ML estimates:

| Crystal | Symmetry | Functional | Result |
|---|---|---|---|
| Na₃Tl(ZrO₃)₂ | P-3 | ML-r2SCAN shifted to the HSE06 gap | E_onset (direct absorption, α = 10/μm) 4.5 eV |
| LaSiSbO₆ | P-31c | ML-r²SCAN | inverse volume compressibility 157 GPa |
| Ge₂H₆N₆S₂ | Cc | ML-r2SCAN+rVV10 shifted to the HSE06 gap | optical anisotropy Δn in the long-wavelength limit 0.13 |
| Sc21Al21Pd14Ru3Pt2 | P-62m | ML-r²SCAN | square root of the mean-square Fermi velocity 2.7 ×10⁵ m/s |